Machine-learning estimates, not calculations

With ML-estimated r²SCAN+rVV10, we obtain for tetragonal Ti5Se4 (110)/γ-Ca2GeO4 (100) (remark: this method failed a lab check: work of separation) a work of separation of 1 J m⁻².
Calculations on hexagonal Sc5Ge3 (10-10)/hexagonal Ta2AlC (0001) with ML-estimated r²SCAN+rVV10 yield a work of separation of 4.1 J m⁻².
With ML-estimated r²SCAN+rVV10, we obtain for hexagonal TaS2 (0001)/cubic V3Sb (111) a work of separation of 2.5 J m⁻².
Calculations on bct In (110)/trigonal BaMg2Sb2 (0001) with ML-estimated r²SCAN+rVV10 (remark: this method failed a lab check: work of separation) yield a work of separation of 0.7 J m⁻².
Calculations on P4/mmm NbRu(101) on I4/mcm RbN3(001) with ML-estimated r²SCAN+rVV10 (remark: this method failed a lab check: work of separation) yield a work of separation of 1.9 J m⁻².
With ML-estimated r²SCAN+rVV10, we obtain for cubic Mo3Si (110)/body-centered cubic V (110) a work of separation of 5.3 J m⁻².
With ML-estimated r²SCAN+rVV10, we obtain for rhombohedral Sb (0001)/trigonal CaZn2As2 (0001) (remark: this method failed a lab check: work of separation) a work of separation of 0.6 J m⁻².
With ML-estimated r²SCAN+rVV10, we obtain for FeSi-type PdGa (100)/face-centered cubic Rh (110) a work of separation of 3.7 J m⁻².
With ML-estimated r²SCAN+rVV10, we obtain for cubic TbHg (110)/tetragonal CuGaTe2 (110) (remark: this method failed a lab check: work of separation) a work of separation of 1.5 J m⁻².
With ML-estimated r²SCAN+rVV10, we obtain for orthorhombic Pt2Ge3 (100)/trigonal Sc2C (01-11) a work of separation of 3.3 J m⁻².
Calculations on orthorhombic YGe (001)/tetragonal Ba2SnO4 (001) with ML-estimated r²SCAN+rVV10 (remark: this method failed a lab check: work of separation) yield a work of separation of 0.9 J m⁻².
With ML-estimated r²SCAN+rVV10, we obtain for P-6m2 WN(10-10) on Fm-3m AcH2(110) a work of separation of 1.9 J m⁻².
With ML-estimated r²SCAN+rVV10, we obtain for Cu3Au (111) on TiAl-terminated Ti3AlN (111) (remark: this method has passed no lab check, and failed one on pairs that react) a work of separation of 3.6 J m⁻².
Calculations on cubic LaSe (100)/cubic CaO (100) with ML-estimated r²SCAN+rVV10 (remark: this method failed a lab check: work of separation) yield a work of separation of 0.6 J m⁻².
Calculations on Fd-3m HfMo2(111) on P4/mmm MnPt(110) with ML-estimated r²SCAN+rVV10 yield a work of separation of 4.3 J m⁻².
With ML-estimated r²SCAN+rVV10, we obtain for NaCl-type InTe (100)/face-centered cubic Au (100) a work of separation of 1.4 J m⁻².
Calculations on rhombohedral PdCoO2 (0001)/rhombohedral KYS2 (0001) with ML-estimated r²SCAN+rVV10 (remark: this method failed a lab check: work of separation) yield a work of separation of 1.1 J m⁻².
With ML-estimated r²SCAN+rVV10, we obtain for rhombohedral Sb (0001)/face-centered cubic Pt (100) a work of separation of 2.5 J m⁻².
Calculations on P42/mnm MoO2(100) on Pm-3m Ti3AlC(100) with ML-estimated r²SCAN+rVV10 yield a work of separation of 2.8 J m⁻².
With ML-estimated r²SCAN+rVV10, we obtain for cubic CaSe (100)/rhombohedral Ba2PCl (10-14) a work of separation of 0.5 J m⁻².
With ML-estimated r²SCAN+rVV10, we obtain for La(111) on ThO2(110) (fluorite structure) (remark: this method failed a lab check: a work of adhesion's change between two substrates) a work of separation of 1.5 J m⁻².
Calculations on cubic ZrC (100)/cubic Mo3Ga (100) with ML-estimated r²SCAN+rVV10 yield a work of separation of 2.7 J m⁻².
With ML-estimated r²SCAN+rVV10, we obtain for Pm-3m LaZn(110) on Fd-3m Si(100) (remark: this method failed a lab check: work of separation) a work of separation of 2.4 J m⁻².
With ML-estimated r²SCAN+rVV10, we obtain for bct In (001)/α-CaF2 (111) (remark: this method failed a lab check: work of separation) a work of separation of 0.3 J m⁻².
Calculations on cubic HfO2 (111)/orthorhombic Cu2ZnSiS4 (010) with ML-estimated r²SCAN+rVV10 yield a work of separation of 0.7 J m⁻².
With ML-estimated r²SCAN+rVV10, we obtain for cubic ZrMo2 (110)/rhombohedral NaHoS2 (10-14) (remark: this method failed a lab check: work of separation) a work of separation of 1.7 J m⁻².
Calculations on cubic YZn (100)/rhombohedral NaScO2 (0001) with ML-estimated r²SCAN+rVV10 (remark: this method failed a lab check: work of separation) yield a work of separation of 0.6 J m⁻².
With ML-estimated r²SCAN+rVV10, we obtain for monoclinic ZnV2O6 (001)/orthorhombic Cu2CdGeS4 (010) a work of separation of 0.3 J m⁻².
Calculations on hexagonal C (0001)/monoclinic TaSb2 (001) with ML-estimated r²SCAN+rVV10 yield a work of separation of 0.7 J m⁻².
With ML-estimated r²SCAN+rVV10, we obtain for Al (111) on Ni2Si (101) (remark: this method has passed no lab check, and failed one on pairs that react) a work of separation of 3.1 J m⁻².
Calculations on I4/mmm NbPd3(001) on P4/mmm Sr2Nb5O9(001) with ML-estimated r²SCAN+rVV10 yield a work of separation of 1.9 J m⁻².
Calculations on rhombohedral HgIn (01-12)/tetragonal MoO2 (101) with ML-estimated r²SCAN+rVV10 yield a work of separation of 1.2 J m⁻².